Surrogate-model predictions for known or invented materials.

compound & space group & system & theory & remark & result \\
\hline
orthorhombic Au$_{2}$La$_{2}$Si$_{3}$(010) slab & Cmcm & - & ML-RPBE & - & adsorption energy of H by RPBE -0.04 eV \\
tetragonal YKO$_{2}$ & I4$_{1}$/amd & - & ML-r2SCAN & - & electron effective mass 0.54 m_e \\
monoclinic sodium aluminum hexafluoride & C2/m & - & ML-r2SCAN & - & predicted band gap 7.63 eV \\
Cs2ThPa2Mn3Cd6Te13 & P-1 & - & ML-r²SCAN+rVV10 & - & electron effective mass 6.0 m_e \\
BiO(NbO3) & Pca21 & - & ML-r²SCAN+rVV10 & without LO-TO splitting & highest zone-center phonon 886 cm-1 \\
rhombohedral strontium manganese trioxide(0001) slab & R$\bar{3}$m & from the bulk band edges & ML-HSE06 & - & ionization potential 5.28 eV \\
orthorhombic germanous oxide & Pca2$_{1}$ & H replacing O, in the growth limit that most favours this defect & ML-r²SCAN+rVV10 with HSE06 band edges & further charges may be stable & formation energy with Fermi level in mid gap 1.23 eV \\
Sr0.5Pb0.5HfO3/BiSc0.25In0.75O3 on BiSc0.25In0.75O3(001) & - & - & an ML model of a dielectric-dependent hybrid + SOC & this method failed a lab check & hole barrier from the first layer into the second 0.02 eV \\
NiHf(AsO4)2 & P21/m & - & ML-r²SCAN+U and HSE06 & - & electronic permittivity 3.33 \\
film of Fd$\bar{3}$m C(100) on R$\bar{3}$m CuAlO$_{2}$(01$\bar{1}$2) & - & - & ML-r²SCAN+rVV10 with HSE06 band edges & - & valence offset (film less substrate) 0.52 eV \\
H-terminated diamond(110) with a Ni$_{5}$Ga$_{3}$ overlayer & - & - & ML-r²SCAN with HSE06 band edges & this method failed a lab check & electron barrier 4.91 eV \\
Si$_{0.34375}$Ge$_{0.65625}$/In$_{0.375}$Al$_{0.625}$As$_{0.875}$Sb$_{0.125}$ heterojunction grown on AlAs$_{0.375}$P$_{0.625}$(110) & - & - & ML-HSE06 + SOC & this method failed a lab check & hole barrier from the first layer into the second 0.15 eV \\